Estimated by a model fitted to DFT

With surrogate HSE06, we obtain for a complex of a C_O substitution and a Mo_Ga substitution in β-Ga2O3 [C2/m] (remark: shallow levels aren't counted) a ε(+6/+5) − E_V of 1.28 eV.
With surrogate HSE06, we obtain for Sc on the C sublattice and an interstitial Mn atom on neighbouring sites in diamond (C) (remark: shallow levels aren't counted) a transition level above valence band (+2/+1) of 0.6 eV.
With surrogate HSE06, we obtain for the 1NN complex of one Ba atom in place of a host Zr atom with the Sc-on-Zr substitution in monoclinic ZrO2 a binding energy (positive if they attract) (Ba_Zr(-2) + Sc_Zr(-1) → Ba_Zr–Sc_Zr(-3)) of -0.16 eV.
Calculations on a nearest-neighbor pair of a Ca_Al substitution and an As_O substitution in theta-Al2O3 [C2/m] with estimated HSE06 (remark: shallow levels aren't counted) yield a transition level above valence band (+4/+2) of 0.88 eV.
With ML-estimated HSE06, we obtain for one Ca atom in place of a host Ga atom next to Hf occupying one Ga site in wurtzite GaN a binding energy for Ca_Ga(0) + Hf_Ga(+1) → Ca_Ga–Hf_Ga(+1) of 0.24 eV.
With surrogate HSE06, we obtain for a complex of a Cu atom occupying a Hf site and a vacancy on the O site in baddeleyite-type HfO2 (remark: shallow levels aren't counted) a transition level above valence band (+1/0) of 1.47 eV.
Calculations on W on the B sublattice as a nearest neighbour of the F_N substitutional defect in c-BN with ML-estimated HSE06 yield a binding energy (positive if they attract) (between neutral defects) of 3.11 eV.
Calculations on a complex of S occupying one N site and the Fe-on-Al substitution at nearest-neighbour separation in wurtzite AlN [P63mc] with ML-estimated HSE06 yield an association energy for Fe_Al(-1) + S_N(0) → Fe_Al–S_N(-1) of 0.93 eV.
Calculations on C at a site normally held by O as a nearest neighbour of a single Ca atom replacing In in bixbyite In2O3 [Ia-3] with ML-predicted HSE06 (remark: shallow levels aren't counted) yield a (+3/+1) level measured from the valence band maximum of 2.58 eV.
Calculations on platinum replacing a silicon atom beside germanium in place of one silicon atom in diamond cubic Si [Fd-3m] with estimated HSE06 yield a fixed-charge binding energy (q = 0) of 0.1 eV.
With surrogate r2SCAN, we obtain for vacancy-mediated Bi_C (V_C partner) in the +2 charge state in SiC (4H) a migration barrier of 5.83 eV.
Calculations on the nearest-neighbour pair of W occupying one Cu site and one F atom in place of a host O atom in cuprite Cu2O with estimated HSE06 yield an equilibrium binding energy at the valence band's top of -0.66 eV.
Calculations on a nearest-neighbor pair of silicon in place of one germanium atom and cobalt in place of one germanium atom in alpha-Ge with ML-estimated HSE06 (remark: shallow levels aren't counted) yield a thermodynamic 0/-1 level above the valence band of 0.45 eV.
With surrogate HSE06, we obtain for the Cd_In-Hf_Zn complex in InGaZnO4 [P2/m] (an ordered alloy) a fixed-charge binding energy (q = +1) of 0.73 eV.
Calculations on the W interstitial in the +2 charge state in YOF [R-3m] (rhombohedral) with ML-HSE06 yield a rate-limiting migration barrier of 1.71 eV.
With ML-estimated HSE06, we obtain for a Hf_Zr substitution paired with Mg replacing a Si atom in zircon (ZrSiO4) a binding energy associated with Hf_Zr(0) + Mg_Si(+1) → Hf_Zr–Mg_Si(+1) of 0.27 eV.
Calculations on interstitial Cr atoms carrying total charge +3 in SnO [P4/nmm] (tetragonal) with ML-predicted HSE06 yield a rate-limiting migration barrier of 0.99 eV.
With ML-estimated HSE06, we obtain for the Lu_Ti-Nb_Ti pair in rutile TiO2 (remark: shallow levels aren't counted) a +1/0 level, VBM-referenced of 0.34 eV.
Calculations on Na on Si's site next to Si on N's site in β-Si3N4 with estimated HSE06 yield a fixed-charge binding energy for Na_Si(-3) + Si_N(+1) → Na_Si–Si_N(-2) of 2.88 eV.
With ML-HSE06, we obtain for F at an As site beside C in place of one As atom in cubic GaAs a binding energy (positive if they attract) (C_As(-1) + F_As(0) → C_As–F_As(-1)) of 0.22 eV.
Calculations on a complex of Br substituting for O and a single Fe atom replacing Si at nearest-neighbour separation in HfSiO4 [I41/amd] with surrogate HSE06 yield a complex binding energy for total charge +3 of 0.01 eV.
Calculations on the C_O-Li_Hf pair in HfZrO4 [Pc] (an ordered alloy) with ML-HSE06 yield a neutral-state association energy of 7.84 eV.
Calculations on Zr substituting for Si next to a Cl atom at an interstitial site in sinoite (Si2N2O) with surrogate HSE06 (remark: shallow levels aren't counted) yield a thermodynamic charge transition level (+1/0) from the valence band of 2.19 eV.
Calculations on a defect pair of a hydrogen interstitial and a vanadium interstitial in 2H-WS₂ with ML-estimated DFT-HSE06 yield a binding energy (positive means attraction) for Hᵢ⁰ + vanadiumᵢ⁺ -> (Hᵢ-vanadiumᵢ)⁺ of 1.55 eV.